A fitted model's guesses for materials that may not exist (not simulated directly).

lithium cobalt antimonide Li<sub>5</sub>Co<sub>5</sub>Sb<sub>8</sub> (Amm2, orthorhombic) by ML-r2SCAN meta-GGA => imaginary dielectric function ε<sub>2</sub> (interband only) at 2 eV 16.3